Surrogate-model predictions

formula  functional  remark  result
CaMg$_2$Bi$_2$(0001)/SnSe(100) [Pnma] stack  surrogate r²SCAN+rVV10  -  interface separation energy 0.61 J/m²
P4/mbm YB4(001) on I4/mmm BaO2(110)  surrogate r²SCAN+rVV10  this method failed a lab check: work of separation  interface separation energy 2.22 J/m²
PdCu$_3$(100)/Cu$_6$Sn$_5$(001) stack  surrogate r²SCAN+rVV10  -  interface separation energy 2.67 J/m²
Ti$_4$O$_5$(101)/Rh$_2$P(111) stack  surrogate r²SCAN+rVV10  -  interface separation energy 3.44 J/m²
Po(100)/Co$_2$MnSn(100) stack  surrogate r²SCAN+rVV10  -  interface separation energy 2.25 J/m²
KAuO$_2$(010)/AgGaSe$_2$(101) stack  surrogate r²SCAN+rVV10  -  interface separation energy 0.29 J/m²
Cu(110)/ScGe(111) stack  surrogate r²SCAN+rVV10  -  interface separation energy 2.41 J/m²
Fd-3m SrPd2(100) on P4/nmm LaSF(001)  surrogate r²SCAN+rVV10  this method failed a lab check: work of separation  interface separation energy 1.49 J/m²
Pd$_4$Se(001)/HfS$_3$(001) stack  surrogate r²SCAN+rVV10  this method failed a lab check: work of separation  interface separation energy 1.17 J/m²
Fe$_2$O$_3$(0001)/SeO$_2$(100) stack  surrogate r²SCAN+rVV10  -  interface separation energy 0.54 J/m²
P63/mcm Zr5Si3(0001) on I4/mmm Na2HgO2(110)  surrogate r²SCAN+rVV10  this method failed a lab check: work of separation  interface separation energy 3.16 J/m²
Pm-3m SrMg(110) on Fd-3m La2Hf2O7(110)  surrogate r²SCAN+rVV10  this method failed a lab check: work of separation  interface separation energy 0.75 J/m²
P63/mmc Mo2GaC(10-10) on Fd-3m LiGa(110)  surrogate r²SCAN+rVV10  -  interface separation energy 1.81 J/m²
P-3m1 Ta2C(0001) on P6/mmm NbB2(10-11)  surrogate r²SCAN+rVV10  -  interface separation energy 4.82 J/m²
FeB(001)/ZnTe(110) stack  surrogate r²SCAN+rVV10  this method failed a lab check: work of separation  interface separation energy 1.16 J/m²
rhombohedral MoS$_2$(0001)/Si(110) stack  surrogate r²SCAN+rVV10  -  interface separation energy 0.4 J/m²
ZrS$_2$(0001)/MgF$_2$(110) stack  surrogate r²SCAN+rVV10  -  interface separation energy 0.24 J/m²
ZrTe$_2$(0001)/ZnSe(111)A stack  surrogate r²SCAN+rVV10  this method failed a lab check: work of separation  interface separation energy 0.35 J/m²
MnIr(110)/Zr$_5$Te$_6$(10-10) stack  surrogate r²SCAN+rVV10  -  interface separation energy 2.59 J/m²
ScAl$_3$(110)/CoGe$_2$(110) stack  surrogate r²SCAN+rVV10  -  interface separation energy 2.99 J/m²
P-3m1 Ni2In3(10-10) on Pnma GeSe(100)  surrogate r²SCAN+rVV10  this method failed a lab check: work of separation  interface separation energy 1.03 J/m²
Im-3m Cr(100) on I4/mmm Gd2BiO2(001)  surrogate r²SCAN+rVV10  -  interface separation energy 2.3 J/m²
Cmcm Pd3S(110) on Fd-3m PrPt2(110)  surrogate r²SCAN+rVV10  -  interface separation energy 3.29 J/m²
Fe(110) on Ti2N(111) (anti-rutile structure)  surrogate r²SCAN+rVV10  this method has passed no lab check, and failed one on pairs that react  work of interfacial separation per unit area 3.59 J/m²
TiS$_3$(001)/TmOI(001) stack  surrogate r²SCAN+rVV10  -  interface separation energy 0.23 J/m²
MnTe(0001)/rhombohedral MoS$_2$(0001) stack  surrogate r²SCAN+rVV10  -  interface separation energy 0.22 J/m²
CuAu$_3$(110)/YNiSb(110) stack  surrogate r²SCAN+rVV10  this method failed a lab check: work of separation  interface separation energy 2.34 J/m²
ZrAl$_3$(001)/SrF$_2$(110) stack  surrogate r²SCAN+rVV10  this method failed a lab check: work of separation  interface separation energy 0.64 J/m²
TiIr$_3$(100)/PdCu$_3$(111) stack  surrogate r²SCAN+rVV10  -  interface separation energy 4.24 J/m²
ZnAl$_2$O$_4$(100)/cubic BN(100) stack  surrogate r²SCAN+rVV10  -  interface separation energy 3.49 J/m²
P21/m TaSe3(001) on F-43m TiCoSb(110)  surrogate r²SCAN+rVV10  this method failed a lab check: work of separation  interface separation energy 1.4 J/m²
HfB$_2$(10-11)/rhombohedral LaAlO$_3$(11-20) stack  surrogate r²SCAN+rVV10  this method failed a lab check: work of separation  interface separation energy 2.02 J/m²